Surrogate-model predictions

P21/m MoTe2(001) on P63/mmc Ru(0001) by surrogate r2SCAN+rVV10 → work of separation 1.84 J/m²
P21/m HfSe3 (001) with a P-3m1 SrMg2As2 (0001) overlayer by surrogate r2SCAN+rVV10 → work of separation 0.63 J/m²